Compound	Functional	Remark	Work of separation [J/m²]
bilayer BiS2	ML-r²SCAN+rVV10	this method failed a lab check	0.374